These calculated values have been blurred a little, so none is exact

approximate HSE06 run on hexagonal La2O3, F at a site normally held by O and a vacant La site side by side (remark: the host may rearrange around F_O–v_La(+1); the host may rearrange around F_O–v_La(0); F_O–v_La can rearrange into a lower defect) finished: energy of the +1/0 transition above the valence band top = 0.99 eV